formula & symmetry & method & bulk modulus [GPa] \\
\hline
Ca$_6$HfAl$_3$In$_9$Pt$_{13}$ & Pm & ML-DFT-r2SCAN & 102 \\